Surrogate-model predictions

According to ML-r²SCAN+rVV10, the MgWO4 (010)/Sr (001) interface (remark: this method failed a lab check: a work of adhesion's change between two substrates) has a work of interfacial separation per unit area of 0.88 J m⁻².

At the ML-r²SCAN+rVV10 level, monoclinic HfSe3 (10-1) covered by tetragonal Nb5Ge3 (101) (remark: this method failed a lab check: work of separation) shows an interface separation energy of 2.55 J m⁻².